Estimated by a model fitted to DFT

surrogate HSE06 hybrid DFT predicts that a defect pair of a Sn substitutional and a Ni interstitial in C (carbon) [Fd-3m, No. 227] has an association energy (Sn(C)⁰ + Niᵢ⁻¹ -> (Sn(C)-Niᵢ)⁻¹, positive means attraction) of 1.01 eV.
surrogate r2SCAN meta-GGA predicts that diffusion of O-site Se via O vacancies in zircon-type ZrSiO₄ (q=+2) has a migration barrier of 2.69 eV.
ML-predicted HSE06 hybrid DFT predicts that a defect pair of a C substitutional on Al and a F substitutional on O in theta-alumina has an association energy (n-type limit, EF = Ec, positive means attraction) of 3.12 eV.
surrogate HSE06 hybrid DFT gives a defect pair of a Ni substitutional on B and a F interstitial in cubic boron arsenide [F-43m, No. 216] (remark: shallow levels aren't counted) a (-1/0) acceptor level above the valence band of 0.73 eV.